At the ML-HSE level, FrSbTeO6 [Imma] shows an estimated band gap of 2.6 eV.
According to ML-HSE, Cd<sub>2</sub>ZnTe<sub>3</sub> [Cmc2<sub>1</sub>, #36] has an estimated band gap of 1.8 eV.